Machine-learning estimates, not calculations

Formula; Space group; Case; Theory; Result
zinc blende ZnTe; F-43m, #216; boron hopping between interstitial positions, q=+3; surrogate DFT (r2SCAN); migration barrier 0.91 eV
beta-Ga2O3; C2/m; Ta on Ga's site next to interstitial N; surrogate hybrid DFT (HSE06); association energy for Fermi energy at mid-gap (isolated defects minus complex) 0.64 eV
Al2O3; C2/m; Sn migration by the interstitial mechanism, θ-phase, charge +2; ML-DFT (r2SCAN); migration barrier 1.23 eV
germanium-I; -; Clᵢ-Mnᵢ; ML-hybrid DFT (HSE06); association energy for Fermi energy at the valence band edge (isolated defects minus complex) 0.3 eV